Machine-learning estimates for known or invented materials (not calculations)

Calculations on Ni9ZnSn2 [P4/mmm] with ML-DFT (r2SCAN) yield a mean interband ε2 from 800 to 2500 nm of 61.9.

With ML-r²SCAN+rVV10, we obtain for Nb4Cu9Te3Au2S11 [Cm] a cohesive energy of 4.47 eV/atom.

Calculations on Ta2In [I4/mmm] with ML-DFT (r2SCAN) yield a reflectance (633 nm) of 51.6 %.

With ML-DFT (r2SCAN), we obtain for Y2Pd3Cu [R-3m] (remark: probably metallic, and in good metals electrons carry most of the heat) a minimum lattice thermal conductivity of 0.730 W/(m K).